Calculated results with some random noise added

Calculations on a single Si atom replacing C in the first coordination shell of Ti substituting for Si in 4H-SiC [P63mc] with approximate HSE06 yield a binding energy (positive if they attract) (Si_C(+1) + Ti_Si(0) → Si_C–Ti_Si(+1)) of 0.81 eV.

With approximate HSE06, we obtain for a complex of a Mg_Hf substitution and a missing oxygen atom in ferroelectric orthorhombic HfO2 a fixed-charge binding energy (q = -4) of -0.43 eV.

With approximate HSE06, we obtain for a nearest-neighbor pair of an extra, interstitial Cu atom and Zn on the Al site in α-Al2O3 (remark: Zn_Al–Cu_i can rearrange into a lower defect) a complex binding energy, Zn_Al(-1) + Cu_i(+2) → Zn_Al–Cu_i(+1) of 0.6 eV.

With approximate HSE06, we obtain for interstitial Na with B at a site normally held by Si as its nearest neighbour in α-quartz SiO2 (remark: the host may rearrange around B_Si–Na_i(-2); some electrons of B_Si–Na_i(-2) may be the host's own; the host may rearrange around Na_i(-1)) a binding energy (positive if they attract) (B_Si(-1) + Na_i(-1) → B_Si–Na_i(-2)) of 0.02 eV.

With approximate HSE06, we obtain for sulfur on the silicon site beside phosphorus at a silicon site in c-Si a binding energy of the neutral pair of 1.48 eV.

Calculations on the Hf_Si-Mg_Si pair in β-Si3N4 [P63/m] with approximate HSE06 yield a binding energy (positive if they attract) (Hf_Si(0) + Mg_Si(-2) → Hf_Si–Mg_Si(-2)) of 0.09 eV.

With approximate HSE06, we obtain for a nearest-neighbor pair of substitutional N on the O sublattice and In on the Sn site in litharge-type SnO an energy released by the reaction In_Sn(-1) + N_O(-1) + h⁺ → In_Sn–N_O(-1) of 0.06 eV.

With approximate HSE06, we obtain for In on the Ga sublattice with Cd on the Ga sublattice as its nearest neighbour in wurtzite GaN a binding energy (attraction positive) for Cd_Ga(0) + In_Ga(0) → Cd_Ga–In_Ga(0) of -0.09 eV.

With approximate HSE06, we obtain for substitutional boron on the aluminum sublattice paired with oxygen at a nitrogen site in wurtzite AlN a binding energy with pair and constituents neutral of 1.66 eV.

Calculations on a single Ga vacancy and Hf at a site normally held by Ga on neighbouring sites in β-Ga2O3 with approximate HSE06 (remark: Hf_Ga–v_Ga can rearrange into a lower defect; the host may rearrange around v_Ga(-2); v_Ga can rearrange into a lower defect) yield a binding energy at E_F = mid-gap of 1.61 eV.

Calculations on a H atom at an interstitial site beside a H atom at an interstitial site in α-CaF2 with approximate HSE06 yield an energy gain upon H_i(-1) + H_i(+1) → H_i–H_i(0) of 4.03 eV.

With approximate HSE06, we obtain for a complex of a vacancy on the Zn sublattice and substitutional Sn on the In site at nearest-neighbour separation in InGaZnO4 [P2/m] (an ordered alloy) (remark: Sn_In–v_Zn can rearrange into a lower defect) a binding energy (positive if they attract) (Fermi level at mid-gap) of 0.61 eV.